Estimated by a model fitted to DFT

According to surrogate r2SCAN+rVV10, FePd(101)/Co<sub>2</sub>FeAl(111) has an interface separation energy of 3.88 J/m².

According to surrogate r2SCAN+rVV10, P21/c Pd7Se2(001) on P-3m1 SiTe2(01-11) has an interface separation energy of 1.64 J/m².

At the surrogate r2SCAN+rVV10 level, Nb(110)/BaCO<sub>3</sub>(100) (remark: this method failed a lab check: work of separation) shows an interface separation energy of 0.99 J/m².

At the surrogate r2SCAN+rVV10 level, Ac(100)/Fe<sub>3</sub>O<sub>4</sub>(100) shows an interface separation energy of 2.33 J/m².

According to surrogate r2SCAN+rVV10, Gd<sub>2</sub>BiO<sub>2</sub>(103)/NbIr(110) has an interface separation energy of 2.65 J/m².

At the surrogate r2SCAN+rVV10 level, Cu<sub>2</sub>CdSnS<sub>4</sub>(103)/Ag<sub>2</sub>ZnSnS<sub>4</sub>(103) shows an interface separation energy of 1.02 J/m².

At the surrogate r2SCAN+rVV10 level, Cu<sub>3</sub>PSe<sub>4</sub>(010)/Sb<sub>2</sub>Te<sub>2</sub>Se(0001) shows an interface separation energy of 0.27 J/m².

According to surrogate r2SCAN+rVV10, R-3 BiI3(0001) on R-3m Bi2Te3(0001) has an interface separation energy of 0.24 J/m².

At the surrogate r2SCAN+rVV10 level, Ti(10-11)/MgO(100) (remark: this method failed a lab check: work of separation) shows an interface separation energy of 1.59 J/m².

At the surrogate r2SCAN+rVV10 level, TiSi<sub>2</sub>(001) (Fddd)/PtSi(101) shows an interface separation energy of 3.25 J/m².

According to surrogate r2SCAN+rVV10, hexagonal Co(0001)/Sr<sub>2</sub>Ru<sub>3</sub>O<sub>10</sub>(100) has an interface separation energy of 1.96 J/m².

At the surrogate r2SCAN+rVV10 level, P-6m2 LiPd(0001) on P2/c ScTaO4(110) (remark: this method failed a lab check: work of separation) shows an interface separation energy of 1.06 J/m².